Surrogate-model predictions

{"compound": "4H-SiC", "space_group": "P63mc", "system": "Si on C's site next to a vacancy of Si", "method": "ML-HSE06", "remark": "shallow levels aren't counted", "(2+/+) defect level above the top of the valence band [eV]": 0.34}
{"compound": "beta-Ga2O3", "space_group": "C2/m", "system": "Al on Ga's site next to Cd on Ga's site", "method": "surrogate HSE06", "remark": "shallow levels aren't counted", "(0/-) defect level above the top of the valence band [eV]": 0.95}
{"compound": "rhombohedral LaAlO3", "space_group": "R-3c", "system": "B on Al's site next to Zn on Al's site", "method": "ML-estimated HSE06", "remark": "shallow levels aren't counted", "(0/-) defect level above the top of the valence band [eV]": 0.85}
{"compound": "hexagonal La2O3", "space_group": "P-3m1, no. 164", "system": "B-Li pair (B_La–Li_i)", "method": "ML-HSE06", "remark": "shallow levels aren't counted", "(2+/+) defect level above the top of the valence band [eV]": 0.72}